Surrogate-model predictions for materials that may not exist (not calculations):

When the Ni₂Si/AlGaN₂(0001) contact is calculated with ML-r2SCAN with HSE06 band edges (remark: this method failed a lab check), the Schottky barrier height for electrons is 1.95 eV.